Values estimated by a neural network for known or invented materials (not calculations):

C40 TaGe₂ (101̄0)/hexagonal WC (101̄0) | ML-r²SCAN+rVV10 (remark: this method failed a lab check) | work of separation (WoS): 3.43 J/m2
F-43m AlAs(111)A on Fm-3m PbSe(100), fit 2 | ML-r²SCAN+rVV10 (remark: this method failed a lab check) | work of separation (WoS): 0.87 J/m2
rhombohedral Ti₅Al₂C₃ (0001)/bcc Mo (110), lattice match 2 | ML-r²SCAN+rVV10 (remark: this method failed a lab check) | work of separation (WoS): 4.87 J/m2
tetragonal Ba₄As₂O (101)/trigonal SiO₂ (101̄0) | ML-r²SCAN+rVV10 (remark: this method failed a lab check) | work of separation (WoS): 2.32 J/m2
orthorhombic Cs₂P₃ (111)/cubic SrTiO₃ (100) | ML-r²SCAN+rVV10 (remark: this method failed a lab check) | work of separation (WoS): 0.47 J/m2
cubic Fe (110)/hexagonal HfB₂ (112̄0), lattice match 4 | ML-r²SCAN+rVV10 (remark: this method failed a lab check) | work of separation (WoS): 4.61 J/m2
monoclinic TaSb₂ (201̄)/fcc Au (100) | ML-r²SCAN+rVV10 (remark: this method failed a lab check) | work of separation (WoS): 1.83 J/m2
tetragonal YSi₂ (001)/cubic BaF₂ (110) | ML-r²SCAN+rVV10 (remark: this method failed a lab check) | work of separation (WoS): 0.46 J/m2
rhombohedral MgPdF₆ (0001)/wurtz-kesterite Ag₂ZnSiS₄ (010) | ML-r²SCAN+rVV10 (remark: this method failed a lab check) | work of separation (WoS): 0.83 J/m2
P42/mnm SnO2(101) on P-421m BaSe3(001) | ML-r²SCAN+rVV10 (remark: this method failed a lab check) | work of separation (WoS): 0.96 J/m2
cubic ScS (100)/monoclinic Sc₂Si₂O₇ (110) | ML-r²SCAN+rVV10 (remark: this method failed a lab check) | work of separation (WoS): 0.78 J/m2
C15 ZrW₂ (111)/anti-ThCr2Si2-type Gd₂BiO₂ (103) | ML-r²SCAN+rVV10 (remark: this method failed a lab check) | work of separation (WoS): 2.64 J/m2
cubic NaCl (100)/D022 NbGa₃ (112), lattice match 2 | ML-r²SCAN+rVV10 (remark: this method failed a lab check) | work of separation (WoS): 0.39 J/m2
perovskite NdScO₃ (101)/cubic Ge (111), lattice match 2 | ML-r²SCAN+rVV10 (remark: this method failed a lab check) | work of separation (WoS): 1.37 J/m2
fcc Pt (100)/kesterite Cu₂ZnSnS₄ (001) | ML-r²SCAN+rVV10 (remark: this method failed a lab check) | work of separation (WoS): 2.44 J/m2
Fm-3m ScSe(100) on Fm-3m RbI(100) | ML-r²SCAN+rVV10 (remark: this method failed a lab check) | work of separation (WoS): 0.28 J/m2
chalcopyrite AgGaTe₂ (110)/tetragonal ZrAl₃ (001) | ML-r²SCAN+rVV10 (remark: this method failed a lab check) | work of separation (WoS): 1.53 J/m2
defect chalcopyrite ZnIn₂Se₄ (100)/cubic BP (100) | ML-r²SCAN+rVV10 (remark: this method failed a lab check) | work of separation (WoS): 1.67 J/m2
rhombohedral KLaO₂ (0001)/SiO₂ (001) (I4̄2d) | ML-r²SCAN+rVV10 (remark: this method failed a lab check) | work of separation (WoS): 0.82 J/m2
tetragonal SmSF (001)/trigonal Nd₂O₂S (011̄1) | ML-r²SCAN+rVV10 (remark: this method failed a lab check) | work of separation (WoS): 1.07 J/m2
fcc Pt (111)/B20 PdGa (110) | ML-r²SCAN+rVV10 (remark: this method failed a lab check) | work of separation (WoS): 3.66 J/m2
Cmcm Al2TiO5(010) on Cc Ga2S3(010) | ML-r²SCAN+rVV10 (remark: this method failed a lab check) | work of separation (WoS): 0.64 J/m2
orthorhombic CaH₂ (100)/TiO₂ (110) (P4₂/mnm) | ML-r²SCAN+rVV10 (remark: this method failed a lab check) | work of separation (WoS): 1.29 J/m2
monoclinic TiO (001)/rhombohedral BaSiF₆ (101̄0) | ML-r²SCAN+rVV10 (remark: this method failed a lab check) | work of separation (WoS): 0.68 J/m2
orthorhombic Nb₅B₆ (010)/hexagonal Hf₂S (101̄2) | ML-r²SCAN+rVV10 (remark: this method failed a lab check) | work of separation (WoS): 4.29 J/m2
Fd-3m ZnGa2O4(110) on R-3m B6O(10-11), fit 2 | ML-r²SCAN+rVV10 (remark: this method failed a lab check) | work of separation (WoS): 3.15 J/m2
P3121 GeO2(10-10) on P21/c Bi2O3(010) | ML-r²SCAN+rVV10 (remark: this method failed a lab check) | work of separation (WoS): 1.46 J/m2
fcc Au (111)/tetragonal MgF₂ (101), lattice match 2 | ML-r²SCAN+rVV10 (remark: this method failed a lab check) | work of separation (WoS): 0.45 J/m2
cubic NiAl (110)/tetragonal CuAlS₂ (101) | ML-r²SCAN+rVV10 (remark: this method failed a lab check) | work of separation (WoS): 1.19 J/m2
P-3m1 MgO2H2(0001) on P63mc ZnO(0001)A | ML-r²SCAN+rVV10 (remark: this method failed a lab check) | work of separation (WoS): 1.00 J/m2
Fm-3m Li3Sb(110) on Pm-3m ErMg(110) | ML-r²SCAN+rVV10 (remark: this method failed a lab check) | work of separation (WoS): 1.53 J/m2
L12 CuAu₃ (111)/hexagonal VB₂ (101̄1) | ML-r²SCAN+rVV10 (remark: this method failed a lab check) | work of separation (WoS): 2.50 J/m2